Surrogate-model predictions

surrogate r2SCAN+rVV10 run on Mg(0001) on YB6(111) (calcium hexaboride structure) (remark: this method has passed no lab check, and failed one on pairs that react) finished: work of separation = 1.19 J/m²
surrogate r2SCAN+rVV10 run on MoSe2(0001) (P63/mmc)/ZnTe(111)A (F-43m) stack finished: work of separation = 0.26 J/m²
surrogate r2SCAN+rVV10 run on Ni2B(110) (I4/mcm)/Sr(10-10) (P63/mmc) stack finished: work of separation = 3.05 J/m²
surrogate r2SCAN+rVV10 run on Nb3Sn(110) (Pm-3n)/TiIr3(100) (Pm-3m) stack finished: work of separation = 5.64 J/m²
surrogate r2SCAN+rVV10 run on Ti2AlN(10-10) (P63/mmc)/NbRu(101) (P4/mmm) stack finished: work of separation = 3.07 J/m²
surrogate r2SCAN+rVV10 run on C(100) (Fd-3m)/RbCl(100) (Fm-3m) stack finished: work of separation = 0.31 J/m²
surrogate r2SCAN+rVV10 run on R-3m Ti5Al2C3(0001) on Pca21 ZrO2(110) (remark: this method failed a lab check: work of separation) finished: work of separation = 2.76 J/m²
surrogate r2SCAN+rVV10 run on Mg(10-10) (P63/mmc)/ZrB12(110) (Fm-3m) stack finished: work of separation = 2.55 J/m²
surrogate r2SCAN+rVV10 run on Nb2B3(010) (Cmcm)/Pt3Te4(0001) (R-3m) stack finished: work of separation = 2.28 J/m²
surrogate r2SCAN+rVV10 run on BaF2(111) (Fm-3m)/SrCl2(111) (Fm-3m) stack finished: work of separation = 0.37 J/m²
surrogate r2SCAN+rVV10 run on P-421m BaSe3(101) on R-3m Bi2Te2S(0001) finished: work of separation = 0.33 J/m²
surrogate r2SCAN+rVV10 run on LaYO3(001) (Pnma)/HfS3(001) (P21/m) stack finished: work of separation = 0.65 J/m²
surrogate r2SCAN+rVV10 run on La(111)/PdCoO2(01−12) (delafossite type) interface (remark: this method has passed no lab check, and failed one on pairs that react) finished: work of separation = 3.29 J/m²
surrogate r2SCAN+rVV10 run on YAg(100) (Pm-3m)/IrO2(101) (P42/mnm) stack finished: work of separation = 6.21 J/m²
surrogate r2SCAN+rVV10 run on TaN(10-10) (P-6m2)/CoPt(001) (P4/mmm) stack finished: work of separation = 3.52 J/m²
surrogate r2SCAN+rVV10 run on ZrSi2(021) (Cmcm)/GaAs(110) (F-43m) stack (remark: this method failed a lab check: work of separation) finished: work of separation = 1.21 J/m²
surrogate r2SCAN+rVV10 run on Fe3Al2Si4(021) (Cmcm)/Ir(110) (Fm-3m) stack finished: work of separation = 5.06 J/m²
surrogate r2SCAN+rVV10 run on KNdS2(0001) (R-3m)/Mg2Sn(111) (Fm-3m) stack finished: work of separation = 0.37 J/m²
surrogate r2SCAN+rVV10 run on Ti3Ge(101) (I-4)/MgGeN2(010) (Pna21) stack (remark: this method failed a lab check: work of separation) finished: work of separation = 3.2 J/m²
surrogate r2SCAN+rVV10 run on GdAlO3(100) (Pnma)/BiAlO3(11-20) (R3c) stack finished: work of separation = 3.31 J/m²
surrogate r2SCAN+rVV10 run on P63/mmc Tb(10-10) on Pm-3m SrTiO3(110) (remark: this method failed a lab check: work of separation) finished: work of separation = 2.21 J/m²
surrogate r2SCAN+rVV10 run on ScPt(110) (Pm-3m)/LaRhO3(001) (Pnma) stack (remark: this method failed a lab check: work of separation) finished: work of separation = 3.44 J/m²
surrogate r2SCAN+rVV10 run on Ir3Si(101) (I4/mcm)/Ir(111) (Fm-3m) stack finished: work of separation = 5.21 J/m²
surrogate r2SCAN+rVV10 run on Pd2Ge(10-10) (P-62m)/Ni5Ge3(110) (C2) stack finished: work of separation = 2.96 J/m²